Output of a DFT surrogate

[ML-r2SCAN meta-GGA] Ga6PtRh6Y4 (Im-3m, no. 229), (1 1 1) slab: surface energy γ = 1.56 J m⁻²
[ML-r2SCAN meta-GGA] Sc4Ti4MnGa7 (C2/m): bulk modulus B = 95 GPa
[ML-HSE06 hybrid DFT] amorphous S4Ge16Se80 (remark: a learned potential made the glass): estimated gap without tail states = 2.38 eV
[ML-r2SCAN meta-GGA] LaNbO4 (C2/c): estimated bandgap = 4.31 eV
[ML-HSE06 hybrid DFT] Bi3Ba3AsSe6S3 (Pmc2_1, no. 26), arsenic self-interstitial (As(i)) (remark: further charges may be stable): (+/0) donor level above the valence band = 1.24 eV
[ML-r2SCAN with HSE06 band edges] α-Ga2O3(11-20) contacted by HfSi2 (remark: this method failed a lab check): φ_Bn = 0.20 eV
[ML-r2SCAN meta-GGA] YMgPt (P-62m): Drude plasma frequency = 3.52 eV
[ML-r2SCAN+rVV10] Ba6PN2 (C2/m, no. 12): Drude plasma frequency = 1.34 eV
[ML-r2SCAN+rVV10] MgCu2Se2 (P2_1, no. 4): bulk modulus B = 69 GPa
[ML-HSE06 + spin-orbit coupling] In0.875Ga0.125As/AlAs0.375Sb0.625 on In0.125Al0.875Sb(001) (remark: this method failed a lab check): band offset CBM(AlAs0.375Sb0.625) − CBM(In0.875Ga0.125As) = 1.13 eV
[ML-HSE06 hybrid DFT] NiCsBr3 (P6_3/mmc, no. 194), (10-10) slab, from the bulk band edges: ionisation energy = 6.23 eV
[ML-r2SCAN meta-GGA] Ga2MoO5 (Cmcm): ε_inf = 5.24